ML estimates:

## Li₂PbPaCl₈ (P1̄)
ML-HSE06 with spin-orbit coupling results
estimated band gap: 3.27 eV